Calculated results with some random noise added

Compound	Symmetry	System	Theory	Remark	Result
monoclinic ZrO2	-	Al on the Zr sublattice immediately neighbouring one F atom in an interstitial position	approximate HSE06	Al_Zr–F_i(0) can rearrange into a lower defect; Al_Zr–F_i can rearrange into a lower defect; the host may rearrange around Al_Zr(+1); F_i(+1) can rearrange into a lower defect; F_i can rearrange into a lower defect	binding energy (Fermi level at the host's own trapped hole's level) 1.31 eV
monoclinic HfO2	-	Al on Hf's site next to Sn on Hf's site	approximate HSE06	the host may rearrange around Al_Hf–Sn_Hf(+1); the host may rearrange around Al_Hf(+1)	binding energy when E_F lies at the host's own trapped hole's level 0.27 eV
corundum (Al2O3)	-	Cl replacing an O atom next to Hf in place of one Al atom	approximate HSE06	Cl_O–Hf_Al(0) has rearranged away from the named sites; the host may rearrange around Cl_O–Hf_Al(0)	neutral-state association energy 2.01 eV
hexagonal GaN	-	P_N-Sn_Ga complex	approximate HSE06	-	energy gain upon P_N(0) + Sn_Ga(+1) → P_N–Sn_Ga(+1) -0.21 eV
bulk 2H-WSe2	-	Nb on W's site next to a vacancy of W	approximate HSE06	-	pair binding energy for a Fermi level at the valence band's top 0.67 eV
β-Ga2O3	-	nearest-neighbor pair of a vacancy on the Ga site and a Sn atom occupying a Ga site	approximate HSE06	Sn_Ga–v_Ga can rearrange into a lower defect; v_Ga can rearrange into a lower defect	fixed-charge binding energy (q = 0) 1.28 eV
hexagonal La2O3	P-3m1	extra H atom between lattice sites and Si occupying one La site on neighbouring sites	approximate HSE06	-	binding energy (Fermi level at mid-gap) 1.12 eV
InGaZnO4	P2/m	vacancy on the In sublattice as a nearest neighbour of substitutional Si on the Ga site, an ordered alloy	approximate HSE06	Si_Ga–v_In(+1) can rearrange into a lower defect; the host may rearrange around Si_Ga–v_In(+1); Si_Ga–v_In can rearrange into a lower defect; the host may rearrange around v_In(0)	binding energy of the complex formed via Si_Ga(+1) + v_In(0) → Si_Ga–v_In(+1) 0.32 eV
C	Fd-3m	substitutional germanium on the carbon sublattice paired with phosphorus substituting for carbon	approximate HSE06	-	binding energy (positive if they attract) (Ge_C(0) + P_C(0) → Ge_C–P_C(0)) -1.78 eV
α-quartz SiO2	P3221	complex of fluorine in place of one oxygen atom and a germanium atom occupying a silicon site	approximate HSE06	-	association energy for F_O(+1) + Ge_Si(0) → F_O–Ge_Si(+1) 0.05 eV
HfZrO4	Pc	La_Hf substitution next to Ti at a Hf site, an ordered alloy	approximate HSE06	-	pair binding energy (La_Hf(-1) + Ti_Hf(-2) → La_Hf–Ti_Hf(-3)) -0.53 eV
anatase TiO2	-	Nb_Ti-Y_Ti pair	approximate HSE06	-	neutral binding energy 2.73 eV